formula & symmetry & theory & splitting between the lowest and second-lowest conduction bands [eV] \\
\hline
tetragonal CdGa2Br4 & No. 121 & ML-r2SCAN+rVV10 & 0.72 \\
tetragonal KAlSe2 & No. 140 & ML-r2SCAN+rVV10 & 1.15 \\
orthorhombic Cu2GeS3 & No. 36 & ML-r2SCAN & 0.53 \\
rhombohedral SnPo & No. 160 & ML-r2SCAN+rVV10 & 0.41 \\